Neural-network predictions for known or invented materials

amorphous Ge85Zr9Al6 oxide / ML-r²SCAN+rVV10 (remark: a learned potential made the glass) / tensile modulus 50.1 GPa
amorphous In69Ga18W13 oxide / ML-r²SCAN+rVV10 (remark: a learned potential made the glass) / tensile modulus 98 GPa
amorphous (Al0.72Bi0.28)2O3 / ML-r²SCAN+rVV10 (remark: a learned potential made the glass) / tensile modulus 104 GPa
amorphous W19Nb9.8O51.3N20 / ML-r²SCAN+rVV10 (remark: a learned potential made the glass) / tensile modulus 78 GPa
amorphous Al-Si-B-O (cation ratio Al:Si:B = 62:22:16) / ML-r²SCAN+rVV10 (remark: a learned potential made the glass) / tensile modulus 107 GPa
amorphous Si20.3P14.1O44.6N21 / ML-r²SCAN+rVV10 (remark: a learned potential made the glass) / tensile modulus 104 GPa
amorphous Ta-La-Si-O (cation ratio Ta:La:Si = 46:37:17) / ML-r²SCAN+rVV10 (remark: a learned potential made the glass) / tensile modulus 81 GPa
amorphous arsenic-tellurium-sulfur (30 at.% As, 33 at.% Te and 37 at.% S) / ML-r²SCAN+rVV10 (remark: a learned potential made the glass) / tensile modulus 16.9 GPa